Estimates, from a fitted model

# ML-estimated band gap [electronvolts]; ML-estimated volume per atom [Å³]; ML-estimated Young's modulus [GPa]; ML-estimated heat of formation [eV per atom]; ML-estimated Debye characteristic temperature [K]
Ni₂Ge₃Te₃ (#148) 0.34 21.1 85 -0.22 243
LaNaSiO₄ 6.6 13.18 120 -3.3 468
C₀.₉₅Tc₀.₀₅I₃ 1.8 36.4 12.6 0.24 105
CdAg₂SiTeSe₃ 1.7 26.2 38.9 -0.38 174
KSn2AlSe6 2.0 29.1 29.9 -0.79 173
I₃O₁₃RbV₂ 2.3 15.58 51 -1.2 260
ZnRb₂Si (#216) 1.0 36.9 19.5 -0.10 159
VLa₂CaO₆ 1.0 13.32 150 -3.4 425
SnGa₂S₄ 2.5 23.0 48.6 -0.77 252
TiZr₂KF₁₁ 2.9 15.09 59 -3.7 326
Ba₀.₉₈Eu₀.₀₂Al₁₂O₁₉ 7.3 9.72 266 -3.5 764
Te0.2S0.8 2.0 25.9 23.7 -0.01 175
Sr₂SiS₂Se₂ 3.2 26.0 51 -1.7 244
Cu(NGeS)2 1.6 17.09 81 -0.17 328
NiKI₃ 1.5 34.1 19.1 -0.8 126
GeH5CI2.64Br0.36N2 1.9 19.69 14.5 -0.32 156
Bi₂CaSe₄ 0.61 28.1 54 -0.8 190
RbNb₃Se₂O₁₂ 3.5 15.04 83 -2.2 332
Ag₃KMg₂S₅ 2.2 21.9 47.7 -0.9 236
MnCoGe2O6 3.0 11.56 131 -1.9 450
HfEr₂S₅ 1.4 19.84 118 -2.1 298
Cu₀.₄Ag₀.₆AuSe₄ 0.60 22.6 47.4 -0.08 195
MnBa₂Ge₂S₆O 3.1 25.2 48.6 -1.5 244
Pr₀.₈₅Co₀.₁₅N 0.8 16.05 157 -1.4 357
Ag₆Zn₃K₆Ge₈O₂₅ 3.1 15.84 58 -1.6 289
CaZrO₀.₀₈Se₂.₉₂ 1.4 24.4 75 -1.8 258
CrCl₃O₉ 3.0 15.84 20.1 -0.31 214
SrHf₀.₄Ti₀.₆O₃ (#221) 3.4 12.61 265 -3.6 496
Nb2W1.98Mo0.02O11 3.1 15.19 98 -2.5 325
Ca₀.₀₅Ba₁.₉₅In₂O₅ 3.0 16.96 106 -2.4 306
Fe₄C₁₃Se₄O₁₂ 3.2 17.79 24.2 -0.58 241
FeSrSeS 1.0 24.0 61 -1.4 245